Estimated by a model fitted to DFT

[estimated HSE06] Ge (Fd-3m), Au migration by the interstitial mechanism, diamond-cubic, charge -1: migration barrier = 0.69 eV
[ML-r2SCAN] GaP, substitutional Sr on the Ga sublattice diffusing with a Ga vacancy [-4], zinc-blende: energy barrier for diffusion (excluding formation) = 2.46 eV